Estimated by a model fitted to DFT

We ran ML-estimated r²SCAN+rVV10 on body-centered cubic Mo(110)/hexagonal BaNiO3(10-10) (remark: this method failed a lab check: work of separation) and found that its work of separation is 2.15 J/m².
When I-4 Ni3P(110) on Pm-3m Fe4N(110) is calculated with ML-estimated r²SCAN+rVV10, the work of separation is 3.4 J/m².
When Pm-3m Ti3AlN(110) on Cmmm Ta5B6(010) is calculated with ML-estimated r²SCAN+rVV10, the work of separation is 5.22 J/m².
When cubic NbO(100)/body-centered cubic Ta(100) is calculated with ML-estimated r²SCAN+rVV10, the work of separation is 4.02 J/m².
When cubic PbSe(110)/hexagonal SrAs(10-10) is calculated with ML-estimated r²SCAN+rVV10, the work of separation is 0.91 J/m².
We ran ML-estimated r²SCAN+rVV10 on hexagonal TaSi2(10-10)/cubic SrTiO3(100) (remark: this method failed a lab check: work of separation) and found that its work of separation is 1.99 J/m².
When orthorhombic Pd3B(110)/orthorhombic TiSi(210) is calculated with ML-estimated r²SCAN+rVV10, the work of separation is 3.42 J/m².
When GaSe(0001) (P6_3/mmc)/t-ZrO2(101) is calculated with ML-estimated r²SCAN+rVV10, the work of separation is 0.43 J/m².
We ran ML-estimated r²SCAN+rVV10 on cubic Ti2C(100)/cubic NaCl(100) (remark: this method failed a lab check: work of separation) and found that its work of separation is 0.5 J/m².
When R-3m YOF(0001) on P-3m1 Er2O2Se(01-11) is calculated with ML-estimated r²SCAN+rVV10, the work of separation is 0.62 J/m².
We ran ML-estimated r²SCAN+rVV10 on cubic ScS(100)/hexagonal Re(0001) and found that its work of separation is 2.32 J/m².
When cubic Pd3Sn(100)/hexagonal WSe2(0001) is calculated with ML-estimated r²SCAN+rVV10 (remark: this method failed a lab check: work of separation), the work of separation is 1.31 J/m².
When tetragonal CdSnAs2(100)/kesterite-type Cu2ZnGeTe4(100) is calculated with ML-estimated r²SCAN+rVV10, the work of separation is 1.56 J/m².
When MAX-phase V2GaC(0001)/tetragonal CuAlS2(110) is calculated with ML-estimated r²SCAN+rVV10 (remark: this method failed a lab check: work of separation), the work of separation is 2.7 J/m².
We ran ML-estimated r²SCAN+rVV10 on I4/mmm NbGa3(112) on P63/mmc Mo2GaC(0001) and found that its work of separation is 4.39 J/m².
When cubic NdSe(100)/tetragonal PbF4(001) is calculated with ML-estimated r²SCAN+rVV10 (remark: this method failed a lab check: work of separation), the work of separation is 5.17 J/m².
We ran ML-estimated r²SCAN+rVV10 on P63mc Ru7B3(11-20) on P42/mnm SnO2(100) (remark: this method failed a lab check: work of separation) and found that its work of separation is 2.57 J/m².
We ran ML-estimated r²SCAN+rVV10 on Mo(110) on AlN(10−10) (wurtzite structure) (remark: this method failed its lab check) and found that its work of separation is 3.13 J/m².
When orthorhombic Nb2B3(010)/orthorhombic La4O4Se3(100) is calculated with ML-estimated r²SCAN+rVV10 (remark: this method failed a lab check: work of separation), the work of separation is 1.58 J/m².
We ran ML-estimated r²SCAN+rVV10 on Pm-3m LaPb3(111) on Fm-3m Rb2PtCl6(111) (remark: this method failed a lab check: work of separation) and found that its work of separation is 0.74 J/m².
We ran ML-estimated r²SCAN+rVV10 on tetragonal Nb3B2(110)/rhombohedral Al4C3(0001) (remark: this method failed a lab check: work of separation) and found that its work of separation is 2.82 J/m².
When the Al(111)/Al-terminated Ti3AlC2(0001) interface is calculated with ML-estimated r²SCAN+rVV10 (remark: this method has passed no lab check, and failed one on pairs that react), the work of separation is 2.15 J/m².
When orthorhombic MoGe2(001)/AlB2-type YbSi2(11-21) is calculated with ML-estimated r²SCAN+rVV10, the work of separation is 2.91 J/m².
When B2 LiTl(110)/α-CaF2(111) is calculated with ML-estimated r²SCAN+rVV10 (remark: this method failed a lab check: work of separation), the work of separation is 0.61 J/m².